Surrogate-model predictions

At the ML-estimated HSE06 level, the complex formed by As replacing Si and B replacing Si in quartz (silicon dioxide) (P3$_2$21) (remark: shallow levels aren't counted) shows a (0/-2) thermodynamic transition level above the valence band edge of 5.4 eV.
According to ML-estimated HSE06, the complex formed by As replacing Si and Cl replacing Si in 4H-silicon carbide (remark: shallow levels aren't counted) has a (+3/+2) thermodynamic transition level above the valence band edge of 0.69 eV.
At the surrogate HSE06 level, the complex formed by Ge replacing Al and Na replacing Al in sapphire (aluminum oxide) (remark: shallow levels aren't counted) shows a (0/-1) thermodynamic transition level above the valence band edge of 1.13 eV.
At the estimated HSE06 level, the complex formed by Sn replacing Y and an Y vacancy in cubic yttria (Ia$\bar{3}$) (remark: shallow levels aren't counted) shows a (+1/-2) thermodynamic transition level above the valence band edge of 1.68 eV.
According to ML-estimated HSE06, the complex formed by a substitutional O atom and a substitutional Zn atom in diamond (carbon) (remark: shallow levels aren't counted) has a (0/-1) thermodynamic transition level above the valence band edge of 2.16 eV.
At the ML-HSE06 level, C on O's site next to Ta on La's site in hexagonal La2O3 (P-3m1) (remark: shallow levels aren't counted) shows a (+2/+1) thermodynamic transition level above the valence band edge of 2.98 eV.
At the ML-HSE06 level, the complex formed by C replacing Hf and Li replacing Hf in monoclinic hafnia (remark: shallow levels aren't counted) shows a (-1/-3) thermodynamic transition level above the valence band edge of 1.95 eV.
According to ML-predicted HSE06, the complex formed by F replacing O and W replacing Zr in baddeleyite (zirconium dioxide) (remark: shallow levels aren't counted) has a (+2/+1) thermodynamic transition level above the valence band edge of 3.28 eV.
According to ML-estimated HSE06, the complex formed by C replacing B and Sc replacing B in h-boron nitride (remark: shallow levels aren't counted) has a (-1/-2) thermodynamic transition level above the valence band edge of 5.48 eV.
According to ML-predicted HSE06, the complex formed by C replacing N and Na replacing Al in aluminum nitride (remark: shallow levels aren't counted) has a (+4/+2) thermodynamic transition level above the valence band edge of 0.89 eV.
At the ML-estimated HSE06 level, the complex formed by K replacing In and Mn replacing In in indium(III) phosphide (remark: shallow levels aren't counted) shows a (-1/-2) thermodynamic transition level above the valence band edge of 0.77 eV.
According to ML-HSE06, La on Sn's site next to P on O's site in rutile SnO2 (P42/mnm) (remark: shallow levels aren't counted) has a (+4/+2) thermodynamic transition level above the valence band edge of 1.6 eV.
At the ML-predicted HSE06 level, the complex formed by Li replacing Ga and the N interstitial in β-gallium(III) oxide (C2/m) (remark: shallow levels aren't counted) shows a (+2/+1) thermodynamic transition level above the valence band edge of 0.85 eV.
According to surrogate HSE06, the complex formed by Li replacing Ti and a Ti vacancy in anatase (titania) (remark: shallow levels aren't counted) has a (0/-1) thermodynamic transition level above the valence band edge of 1.3 eV.
According to ML-estimated HSE06, the complex formed by a Si-on-N antisite defect and the vanadium interstitial in beta-silicon nitride (P6$_3$/m) (remark: shallow levels aren't counted) has a (+2/+1) thermodynamic transition level above the valence band edge of 2.05 eV.
At the ML-predicted HSE06 level, the complex formed by Y replacing Zr and the N interstitial in ordered Hf$_{0.5}$Zr$_{0.5}$O$_2$ (Pc) (an ordered alloy) (remark: shallow levels aren't counted) shows a (+1/0) thermodynamic transition level above the valence band edge of 2.12 eV.